R-3m PtCoO2(0001) on Pmc21 ScAlN2(010) [wurtzite (10-10)] by ML-r2SCAN+rVV10 with HSE06 band edges (remark: this method failed a lab check) => E_c − E_F at the interface 2.63 eV
neodymium antimonide (100) [Fm-3m]/lanthanum fluorosulfide (001) [P4/nmm] by ML-r2SCAN+rVV10 with HSE06 band edges (remark: this method failed a lab check; 4f levels left out) => E_c − E_F at the interface -0.03 eV
titanium trialuminide (001) [I4/mmm]/lanthanum aluminate (01-12) [R-3c] by ML-r2SCAN+rVV10 with HSE06 band edges (remark: this method failed a lab check) => E_c − E_F at the interface 1.91 eV
Fm-3m Cu(111) on F-43m InAs(110) by ML-r2SCAN+rVV10 with HSE06 band edges (remark: this method failed a lab check) => E_c − E_F at the interface -0.42 eV